Estimated by a model fitted to DFT

formula, symmetry, system, method, migration barrier [eV]
zinc blende ZnSe, "F-43m, cubic", "Zn-vacancy-assisted migration of Zn-site Si, neutral charge state", surrogate HSE, 1.97
orthorhombic Si2N2O, "Cmc2_1, orthorhombic", "N-vacancy-assisted migration of N-site Ga, 1+ charge state", estimated r²SCAN, 3.92
wurtzite ZnO, "P6_3mc, hexagonal", "Zn-vacancy-assisted migration of Zn-site B, 1- charge state", ML-estimated r²SCAN, 2.03
4H-SiC, "P6_3mc, hexagonal", "migration of the N interstitial, 1+ charge state", ML-r²SCAN, 2.49